Cu2Ga2Te3S (space group C2), Sn on Ga's site
functional: ML-r2SCAN+rVV10 with HSE06 band edges
remark: further charges may be stable
(0/+1) defect level above the top of the valence band: 0.87 eV